ML estimates for real and hypothetical materials.

an ML model of a dielectric-dependent hybrid+SOC run on strontium stannate/calcium stannate, coherently strained to (001)-oriented BaSn0.25Ti0.75O3 (remark: this method failed a lab check) finished: valence band offset Ev(SrSnO3) − Ev(CaSnO3) = 0.0 eV
an ML model of a dielectric-dependent hybrid+SOC run on strontium stannate/calcium stannate, coherently strained to (001)-oriented CaHf0.25Sn0.75O3 (remark: this method failed a lab check) finished: valence band offset Ev(SrSnO3) − Ev(CaSnO3) = 0.0 eV
an ML model of a dielectric-dependent hybrid+SOC run on PbTiO3/SrZr0.5Hf0.5O3 on SrTiO3(001) (remark: this method failed a lab check) finished: valence band offset Ev(PbTiO3) − Ev(SrZr0.5Hf0.5O3) = 1.6 eV
an ML model of a dielectric-dependent hybrid+SOC run on β-AlGaO3/β-Al1.5In0.5O3 on β-Al0.75Ga1.25O3(−201) (remark: this method failed a lab check) finished: valence band offset Ev(β-AlGaO3) − Ev(β-Al1.5In0.5O3) = -0.2 eV
an ML model of a dielectric-dependent hybrid+SOC run on β-Ga2O3/β-Al0.75In0.5Ga0.75O3 on β-Ga2O3(−201) (remark: this method failed a lab check) finished: valence band offset Ev(β-Ga2O3) − Ev(β-Al0.75In0.5Ga0.75O3) = -0.3 eV
an ML model of a dielectric-dependent hybrid+SOC run on LaSc0.5Al0.5O3/BiGaO3, coherently strained to (001)-oriented NaSbO3 (remark: this method failed a lab check) finished: valence band offset Ev(LaAl0.5Sc0.5O3) − Ev(BiGaO3) = -1.1 eV
an ML model of a dielectric-dependent hybrid+SOC run on Sr0.5Ca0.5Zr0.75Ti0.25O3/yttrium indium oxide, coherently strained to (001)-oriented KTaO3 (remark: this method failed a lab check) finished: valence band offset Ev(Sr0.5Ca0.5Zr0.75Ti0.25O3) − Ev(YInO3) = -0.5 eV
an ML model of a dielectric-dependent hybrid+SOC run on Sr0.5Ba0.5HfO3/lanthanum yttrium oxide, coherently strained to (001)-oriented SrZrO3 (remark: this method failed a lab check) finished: valence band offset Ev(Ba0.5Sr0.5HfO3) − Ev(LaYO3) = -0.4 eV
an ML model of a dielectric-dependent hybrid+SOC run on potassium tantalate/NaSb0.5Ta0.5O3, coherently strained to (001)-oriented LSAT (remark: this method failed a lab check) finished: valence band offset Ev(KTaO3) − Ev(NaTa0.5Sb0.5O3) = 0.5 eV
an ML model of a dielectric-dependent hybrid+SOC run on BaTi0.5Sn0.5O3/lead titanate, coherently strained to (001)-oriented PbHfO3 (remark: this method failed a lab check) finished: valence band offset Ev(BaSn0.5Ti0.5O3) − Ev(PbTiO3) = -1.2 eV
an ML model of a dielectric-dependent hybrid+SOC run on calcium stannate/LaSc0.75Al0.25O3, coherently strained to (001)-oriented LaScO3 (remark: this method failed a lab check) finished: valence band offset Ev(CaSnO3) − Ev(LaAl0.25Sc0.75O3) = -0.7 eV
an ML model of a dielectric-dependent hybrid+SOC run on β-Ga1.25Al0.75O3/β-In0.5Al1.5O3, coherently strained to (−201)-oriented β-In0.25Ga1.75O3 (remark: this method failed a lab check) finished: valence band offset Ev(β-Al0.75Ga1.25O3) − Ev(β-Al1.5In0.5O3) = 0.1 eV